ML estimates for known or invented materials (not first-principles results)

When cubic CoPd7 (#225) is calculated with ML-r2SCAN, the electron-phonon resistivity at 300 K is 6.7 micro-ohm cm.

When monoclinic Mg3Hf4O7 (#12) is calculated with ML-PBEsol, the electron-phonon resistivity at 300 K is 41.7 micro-ohm cm.

When cubic Mg6In2AgPt3 (#216) is calculated with ML-r2SCAN, the electron-phonon resistivity at 300 K is 10.2 micro-ohm cm.

We ran ML-r2SCAN on monoclinic CaYbNi4B4 (#5) and found that its electron-phonon resistivity at 300 K is 48 micro-ohm cm.

When rhombohedral HfAlCu2Pd (#160) is calculated with ML-PBEsol, the electron-phonon resistivity at 300 K is 24.0 micro-ohm cm.

When trigonal Sc3SiS2 (#164) is calculated with ML-r2SCAN, the electron-phonon resistivity at 300 K is 23.3 micro-ohm cm.

We ran ML-PBEsol + spin-orbit coupling on orthorhombic IrSe2 (iridium diselenide) (#62) and found that its electron-phonon resistivity at 300 K is 109 micro-ohm cm.

When trigonal TiV3W2 (#164) is calculated with ML-PBEsol + spin-orbit coupling, the electron-phonon resistivity at 300 K is 48 micro-ohm cm.

We ran ML-r2SCAN on rhombohedral YNiAl4Ge2 (#166) and found that its electron-phonon resistivity at 300 K is 14.6 micro-ohm cm.

When TiNb3In (C2/m) is calculated with ML-r2SCAN, the electron-phonon resistivity at 300 K is 104 micro-ohm cm.

We ran ML-r2SCAN on monoclinic TaRhTe2 (#13) and found that its electron-phonon resistivity at 300 K is 136 micro-ohm cm.

We ran ML-r2SCAN on tetragonal Pd6AlGe (#123) and found that its electron-phonon resistivity at 300 K is 29.2 micro-ohm cm.

When cubic MgIr2Sn (#225) is calculated with ML-PBEsol, the electron-phonon resistivity at 300 K is 8.5 micro-ohm cm.

When orthorhombic SmPtGe (#62) is calculated with ML-r2SCAN, the electron-phonon resistivity at 300 K is 46.3 micro-ohm cm.

We ran ML-r2SCAN on Mg2Fe5CoNi7Ge4 (P-3m1) and found that its electron-phonon resistivity at 300 K is 20.9 micro-ohm cm.

When orthorhombic TiVPt4 (#47) is calculated with ML-r2SCAN, the electron-phonon resistivity at 300 K is 19.9 micro-ohm cm.

We ran ML-r2SCAN on MnIn2Sb3S8 (R-3m) and found that its electron-phonon resistivity at 300 K is 123 micro-ohm cm.

We ran ML-r2SCAN on tetragonal Tc5Si3 (#140) and found that its electron-phonon resistivity at 300 K is 147 micro-ohm cm.

We ran ML-r2SCAN on Zr2TaFe (P4122) and found that its electron-phonon resistivity at 300 K is 102 micro-ohm cm.

We ran ML-r2SCAN on hexagonal YCuAl (#189) and found that its electron-phonon resistivity at 300 K is 32.3 micro-ohm cm.

When trigonal Th3C2 (#164) is calculated with ML-PBEsol, the electron-phonon resistivity at 300 K is 46 micro-ohm cm.

When orthorhombic SrY7InGa2 (#23) is calculated with ML-r2SCAN, the electron-phonon resistivity at 300 K is 161 micro-ohm cm.

We ran ML-r2SCAN on hexagonal TmIrIn (#189) and found that its electron-phonon resistivity at 300 K is 54 micro-ohm cm.

We ran ML-r2SCAN on tetragonal Sc11Ta6C5N9 (#123) and found that its electron-phonon resistivity at 300 K is 29.9 micro-ohm cm.